Within ML-r2SCAN+rVV10, AsS$_3$ [P2$_1$/m] (at 300 K) is found to have a lattice thermal conductivity of 1.5 W/(m K). Within ML-r2SCAN, Cs$_3$B$_6$O$_{10}$Cl [R3m] (at 300 K) is found to have a lattice thermal conductivity of 1.4 W/(m K).